CdTe$_{0.125}$S$_{0.875}$/Mg$_{0.75}$Cd$_{0.25}$S heterojunction, pseudomorphic on Zn$_{0.9375}$Cd$_{0.0625}$S(110) | ML-HSE06+SOC (remark: this method failed a lab check) | conduction band lineup (Cd$_{0.25}$Mg$_{0.75}$S measured from CdS$_{0.875}$Te$_{0.125}$) 0.90 eV
In0.3125Ga0.6875As/In0.375Al0.5Ga0.125As on InP(001) | ML-HSE06+SOC (remark: this method failed a lab check) | conduction band lineup (In$_{0.375}$Al$_{0.5}$Ga$_{0.125}$As measured from In$_{0.3125}$Ga$_{0.6875}$As) 0.49 eV